Wherever a method is named below, the value is a machine-learned estimate of what it would give, not a calculation or measurement. Some random noise has been added.

Applied to one sodium atom in an interstitial position where V3Sn meets Si(110) (remark: an idealized interface), surrogate DFT (r2SCAN) gives the bulk-to-interface transfer energy (dopant energy at the best interface site minus that in the semiconductor) as -1.4 eV.
In the case of the Er5Si3/SiGe(100) heterointerface hosting one nickel atom in an interstitial position (remark: an idealized interface), the interfacial dopant segregation energy from surrogate DFT (r2SCAN) is -2.2 eV.
Here the segregation energy (energy change on moving the dopant from inside the semiconductor to its most stable interface site) for interstitial zinc at the Ni2Si/SiGe(110) interface (remark: an idealized interface) is given by surrogate DFT (r2SCAN) as -2.81 eV.
In the case of a single scandium interstitial in the interfacial region of Ni3Ge/Ge(100) (remark: an idealized interface), the segregation energy (energy change on moving the dopant from inside the semiconductor to its most stable interface site) from surrogate DFT (r2SCAN) is about -2.9 eV.
The surrogate DFT (r2SCAN) data give the segregation energy (minimum dopant energy over interface sites minus its energy within the semiconductor) for the fluorine interstitial at the interface between Hf3Si2 and Si(111) (remark: an idealized interface) as about -1.0 eV.
In the surrogate DFT (r2SCAN) description of an interstitial scandium atom at the interface of Ag on Si(110) (remark: an idealized interface), the segregation energy is about -2.06 eV.
The value we adopt for the surrogate DFT (r2SCAN) bulk-to-interface segregation energy of one germanium atom in place of a host Si atom at the buried interface of NbCrN-covered Si(100) (remark: an idealized interface) is -0.02 eV.
As for the N_i defect at an interface site in the Mo3Si/Si(110) stack (remark: an idealized interface), the segregation energy (best interface site versus semiconductor bulk, negative values favour pile-up) with surrogate DFT (r2SCAN) comes out at -1.5 eV.
Note that the surrogate DFT (r2SCAN) bulk-to-interface segregation energy for magnesium occupying one Si site at the Si(111) face beneath a layer of Re (remark: an idealized interface) is -3.17 eV.
Checked the surrogate DFT (r2SCAN) dopant segregation energy (positive if the dopant prefers the semiconductor interior to every interface site) for one aluminum atom in place of a host Si atom at the interface that Si(100) forms with TiAl3 (remark: an idealized interface) and got about -1.2 eV.
At the surrogate DFT (r2SCAN) level, the best-site segregation energy for the sodium interstitial at the interface of Ge(100) with an overlayer of CaSi (CrB type) (remark: an idealized interface) is -0.74 eV.
For the dopant segregation energy (positive if the dopant prefers the semiconductor interior to every interface site) for interstitial titanium at the interface between YGa6 (relaxed from COD 1523759) and Si(111) (remark: an idealized interface), the surrogate DFT (r2SCAN) value is about -1.2 eV.
For substitutional carbon located at the Si(100)/Mo3Ge boundary (remark: an idealized interface), the segregation energy (final minus initial energy as the dopant leaves the semiconductor interior for the best interface site) expected from surrogate DFT (r2SCAN) is -0.4 eV.
We consider one scandium atom in an interstitial position at the boundary between Ge(110) and a film of Ir2Si (Co2Si type) (remark: an idealized interface), for which the surrogate DFT (r2SCAN) bulk-to-interface transfer energy (dopant energy at the best interface site minus that in the semiconductor) is about -3.0 eV.
Modelling the zinc-on-Ge substitution at the plane of contact between La3Se4 and Ge(100) (remark: an idealized interface) with surrogate DFT (r2SCAN), one finds that the interfacial dopant segregation energy is -1.11 eV.
Modelling the selenium-on-Si substitution at the interface of Si(100) with an overlayer of ScAs (rock salt) (remark: an idealized interface) with surrogate DFT (r2SCAN), one finds that the minimum segregation energy (interface minus semiconductor interior, at the most favourable site) is about -1.6 eV.
Note on the aluminum-on-Si substitution located at the SiGe(110)/La boundary (remark: an idealized interface): dopant segregation energy (positive if the dopant prefers the semiconductor interior to every interface site) with surrogate DFT (r2SCAN) is -0.35 eV.
